Estimated by a model fitted to DFT

Compound	Theory	Remark	Separation work [J/m²]
Ni₃Sn₄(20-1) [C2/m]/MgI₂(0001) [P-3m1]	surrogate r2SCAN+rVV10	this method failed a lab check: work of separation	0.3